Surrogate-model predictions

Compound & Symmetry & System & Theory & Remark & Result \\
\hline
4H-SiC & - & complex formed by a substitutional W impurity at the Si site and a substitutional O impurity at the C site & ML-HSE06 & - & pairing energy (positive if bound) for E$_{F}$ at the CBM 1.89 eV \\
CuAu-type InGaAs$_{2}$ & - & complex formed by a substitutional Y impurity at the Ga site and an In-on-As antisite defect, chemically ordered alloy & ML-HSE06 & - & pairing energy (positive if bound) for (In$_{As}$–Y$_{Ga}$)$^{•}$ from In$_{As}^{•}$ + Y$_{Ga}^{×}$ 0.24 eV \\
InGaZnO4 & P2/m & Al on Ga's site next to Na on Zn's site, an ordered alloy & ML-HSE06 & - & pairing energy (positive if bound) for neutral defects 0.02 eV \\
α-Al$_{2}$O$_{3}$ & - & complex formed by the O vacancy and a substitutional Be impurity at the Al site & ML-HSE06 & shallow levels aren't counted & (+/0) donor level above the valence band 4.38 eV \\
zircon-type HfSiO$_{4}$ & - & complex formed by a F interstitial and a substitutional Be impurity at the Si site & estimated HSE06 & - & pairing energy (positive if bound) for (Be$_{Si}$–F$_{i}$)′′ from Be$_{Si}$′ + F$_{i}$′ 0.74 eV \\
HfZrO$_{4}$ (hafnium zirconium oxide) & Pc & complex formed by a N interstitial and a Cr interstitial, chemically ordered alloy & ML-estimated HSE06 & - & pairing energy (positive if bound) for E$_{F}$ at midgap 1.31 eV \\
C-type Sc$_{2}$O$_{3}$ & - & complex formed by a C interstitial and a substitutional Sn impurity at the Sc site & ML-estimated HSE06 & - & pairing energy (positive if bound) for (Sn$_{Sc}$–C$_{i}$)$^{•}$ from Sn$_{Sc}^{•}$ + C$_{i}^{×}$ 0.35 eV \\
MgO (magnesium oxide) & - & complex formed by a substitutional Na impurity at the Mg site and a substitutional C impurity at the O site & surrogate HSE06 & - & pairing energy (positive if bound) for E$_{F}$ at the VBM 2.83 eV \\
HfO2 & Pca21 & Zr on Hf's site next to interstitial Cu & ML-predicted HSE06 & - & pairing energy (positive if bound) for neutral defects 0.15 eV \\
rutile SnO2 & P42/mnm & Mg on Sn's site next to Si on Sn's site & ML-predicted HSE06 & - & pairing energy (positive if bound) for (Mg$_{Sn}$–Si$_{Sn}$)′′ from Mg$_{Sn}$′′ + Si$_{Sn}^{×}$ 0.27 eV \\
diamond-cubic Ge & Fd-3m & Cl on Ge's site next to Ga on Ge's site & estimated HSE06 & shallow levels aren't counted & (+/0) donor level above the valence band 0.49 eV \\
bixbyite In$_{2}$O$_{3}$ & - & complex formed by a Na interstitial and a substitutional S impurity at the O site & ML-predicted HSE06 & - & pairing energy (positive if bound) for (S$_{O}$–Na$_{i}$)$^{•••••••}$ from S$_{O}^{••••••}$ + Na$_{i}^{•}$ -1.66 eV \\
zincblende SiGe & - & complex formed by the Ge vacancy and a substitutional Re impurity at the Si site, chemically ordered alloy & ML-HSE06 & - & pairing energy (positive if bound) for (Re$_{Si}$–V$_{Ge}$)$^{×}$ from Re$_{Si}^{•}$ + V$_{Ge}$′ 2.13 eV \\
Si & - & complex formed by a substitutional Pd atom and a substitutional B atom & ML-estimated HSE06 & shallow levels aren't counted & acceptor ionization energy (0/-) 0.7 eV \\
tetragonal SrTiO$_{3}$ & I4/mcm & complex formed by a substitutional Te impurity at the O site and a substitutional Sc impurity at the Sr site & estimated HSE06 & shallow levels aren't counted & (3+/+) transition level above the valence band 1.5 eV \\
2H-MoS$_{2}$ & P6$_{3}$/mmc & complex formed by a Cu interstitial and a substitutional Ti impurity at the Mo site & estimated HSE06 & shallow levels aren't counted & (0/-) acceptor level below the conduction band 1.24 eV \\
ZrSiO$_{4}$ & I4$_{1}$/amd & N hopping between interstitial positions, zircon-type, 1+ charge state & surrogate HSE06 & - & migration barrier 2.05 eV \\
rhombohedral perovskite LaAlO$_{3}$ & - & complex formed by a substitutional Y impurity at the La site and a substitutional K impurity at the Al site & estimated HSE06 & - & pairing energy (positive if bound) for (K$_{Al}$–Y$_{La}$)′′ from K$_{Al}$′′ + Y$_{La}^{×}$ 0.29 eV \\
ZrO$_{2}$ (zirconium oxide) & P4$_{2}$/nmc & Pt hopping between interstitial positions, tetragonal, neutral charge state & ML-predicted HSE06 & - & migration barrier 1.51 eV \\
Y3Al5O12 & Ia-3d & In migration by the interstitial mechanism, garnet, charge +1 & estimated r2SCAN & - & migration barrier 0.72 eV \\
zinc blende BAs & - & diffusion of boron-site copper via boron vacancies, q = -1 & ML-r2SCAN & - & migration barrier 3.52 eV \\
GaN (gallium nitride) & - & complex formed by the N self-interstitial and a substitutional Br impurity at the N site & ML-predicted HSE06 & shallow levels aren't counted & (2+/+) double donor level above the valence band 0.52 eV \\
ZnTe (zinc telluride) & - & diffusion of the Nb$_{Zn}$-V$_{Zn}$ complex, 2- charge state & estimated r2SCAN & - & migration barrier 1.53 eV \\
hexagonal La$_{2}$O$_{3}$ & P$\bar{3}$m1 & complex formed by a substitutional W impurity at the La site and a substitutional Mg impurity at the La site & ML-predicted HSE06 & shallow levels aren't counted & (2+/+) double donor level below the conduction band 2.39 eV \\